Estimated by a model fitted to DFT

* P4132 Ta3Al2C(110) on Fm-3m Ca(100): estimated r2SCAN+rVV10 W_sep 2.3 J m-2
* hexagonal CdSe (10-10)/Bi2O2Se (101) interface: estimated r2SCAN+rVV10 W_sep 0.5 J m-2
* WC (10-10)/cubic CdSe (110) interface: estimated r2SCAN+rVV10 (remark: this method failed a lab check: work of separation) W_sep 0.9 J m-2
* CsAgO (110)/MgCl2 (0001) interface: estimated r2SCAN+rVV10 W_sep 0.2 J m-2
* SrGa4 (112)/MnO2 (100) interface: estimated r2SCAN+rVV10 (remark: this method failed a lab check: work of separation) W_sep 1.7 J m-2
* Ti5Se4 (100)/Sr3GeO (010) interface: estimated r2SCAN+rVV10 (remark: this method failed a lab check: work of separation) W_sep 1 J m-2
* TiSi2 (010) [Fddd]/LuPd (100) interface: estimated r2SCAN+rVV10 W_sep 3 J m-2
* NdCd (100)/Sr2NBr (0001) interface: estimated r2SCAN+rVV10 (remark: this method failed a lab check: work of separation) W_sep 0.7 J m-2